These calculated values have been blurred a little, so none is exact

- baddeleyite-type hafnia, complex of Mg substituting for Hf and N substituting for O: approximate hybrid DFT (HSE06) (+2/+1) charge transition level below the CBM 3.57 eV